ML estimates for real and hypothetical materials (not simulated directly)

Task: estimate the ML-r2SCAN+rVV10 result for a two-layer Cu₃Se₂O₆Cl₂ slab (remark: this method failed a lab check).
Answer: work of separation 0.270 J/m²

Task: estimate the ML-r2SCAN+rVV10 with HSE06 band edges result for a X₁-La₂SiO₅(101̄)/rhombohedral NiCl₂(0001) stack.
Answer: valence offset (film less substrate) 1.29 eV

Task: estimate the ML-r2SCAN+rVV10 result for the Ca(001)/antifluorite-type Na₂O(110) interface (remark: this method failed a lab check).
Answer: work of separation 1.12 J/m²

Task: estimate the ML model of a dielectric-dependent hybrid + spin-orbit coupling result for β-Al0.75In0.5Ga0.75O3/β-AlGaO3 on β-Al0.5Ga1.5O3(001) (remark: this method failed a lab check).
Answer: hole barrier from the first layer into the second 0.32 eV

Task: estimate the ML-RPBE result for the (110) surface of In2NbS6 in P42/mnm.
Answer: adsorption energy of C by RPBE 3.59 eV

Task: estimate the ML-HSE06 result for orthorhombic CsTaGa₂O₆ in Pmn2₁.
Answer: electronic permittivity 3.18

Task: estimate the ML-HSE06 + spin-orbit coupling result for a Hg₀.₅Zn₀.₃₁₂₅Mg₀.₁₈₇₅Te/Mg₀.₂₅Cd₀.₇₅Te heterostructure, (110) orientation, at the in-plane lattice constant of MgSe₀.₁₈₇₅Te₀.₈₁₂₅ (remark: this method failed a lab check).
Answer: electron barrier from the first layer into the second 0.63 eV

Task: estimate the ML-r2SCAN+rVV10 result for Sc(0001) on TiO2(100) (rutile structure) (remark: this method failed a lab check).
Answer: work of separation 3.16 J/m²